## 72HfO2–23SiO2–5TiO2 glass (mol%)
ML-r2SCAN with HSE06's shift results
remark: a learned potential made the glass; this method failed a lab check
estimated Tauc bandgap Eg: 4.67 eV